a monoclinic La2Si2O7 (001)/orthorhombic LaYO3 (001) stack, coincidence cell 2 was studied in ML-r2SCAN+rVV10 with HSE06 band edges, where its valence band offset ΔEv (positive if lower in LaYO3) equals -0.88 eV.
Within ML-r2SCAN+rVV10 with HSE06 band edges, a rhombohedral InSe (0001)/antiferroelectric PbZrO3 (100) stack is found to have a valence band offset ΔEv (positive if lower in PbZrO3) of -0.11 eV.
an orthorhombic RuAs2 (101)/tetragonal NbO2 (100) stack was studied in ML-r2SCAN+rVV10 with HSE06 band edges, where its valence band offset ΔEv (positive if lower in NbO2) equals 0.55 eV.
an orthorhombic SrGd2O4 (001)/tetragonal MgAs4 (100) stack was studied in ML-r2SCAN+rVV10 with HSE06 band edges (remark: 4f levels left out), where its valence band offset ΔEv (positive if lower in MgAs4) equals -2.37 eV.
Within ML-r2SCAN+rVV10 with HSE06 band edges, R-3 CrI3(0001) on Pnma Tl2BeF4(100) is found to have a valence band offset ΔEv (positive if lower in Tl2BeF4) of 0.88 eV.
Within ML-r2SCAN+rVV10 with HSE06 band edges, a GaSe (0001) [P63/mmc]/cubic GeTe (110) stack is found to have a valence band offset ΔEv (positive if lower in GeTe) of -0.94 eV.
a hexagonal ZnS (0001)A [4H polytype]/tetragonal AlInP2 (100) [zincblende (110)] stack was studied in ML-r2SCAN+rVV10 with HSE06 band edges, where its valence band offset ΔEv (positive if lower in AlInP2) equals -0.75 eV.
Within ML-r2SCAN+rVV10 with HSE06 band edges, a monoclinic SrBi2O4 (100)/cubic InP (111)A stack, coincidence cell 3 is found to have a valence band offset ΔEv (positive if lower in InP) of -1.85 eV.